Mg2PdAu2 (Pmma) by ML-r²SCAN → Drude plasma energy ħΩ_p 6.7 eV
KCl(001)–Na(110) interface by ML-r2SCAN+rVV10 (remark: this method failed a lab check) → ideal work of separation (W_sep) 0.2 J m-2
Y3Ag2Ga4 (P1) by ML-r²SCAN → Drude plasma energy ħΩ_p 3.1 eV
β-Al0.25In0.25Ga1.5O3/β-AlInxGa1−xO3 (x = 0.25) heterojunction on a (001) β-Al1.25In0.5Ga0.25O3 substrate by an ML model of a dielectric-dependent hybrid with spin–orbit coupling (remark: this method failed a lab check) → CBO (β-AlIn0.25Ga0.75O3 − β-Al0.25In0.25Ga1.5O3) 0.5 eV
CoBiSe (P213) by ML-r²SCAN → electronic part of the relative permittivity at the r²SCAN level 29
Hf4CuSi4 deposited on AlN(0001) by ML-r2SCAN with HSE06 band edges (remark: this method failed a lab check) → electron Schottky barrier 2.4 eV
a-AlMgOxNy (Al:Mg = 73:27, O:N = 80:20) by ML-r²SCAN (remark: a learned potential made the glass) → static dielectric constant 9
Pt3Pb deposited on β-Ga2O3(001) by ML-r2SCAN with HSE06 band edges (remark: this method failed a lab check) → electron Schottky barrier 1.2 eV
LiZnCrRuO6 (I-4) by ML-r2SCAN+U → compression modulus 136 GPa
Nd2ZnTiS6 (P21/c), (111) surface by ML-r2SCAN+rVV10 (remark: 4f levels left out) → ionization energy 6.1 eV
Sr6Pd2Rh (Immm) by ML-r²SCAN → Drude plasma energy ħΩ_p 2.1 eV
BaLaSi2 (Cmcm) by ML-r²SCAN → predicted electronic band gap 0.0 eV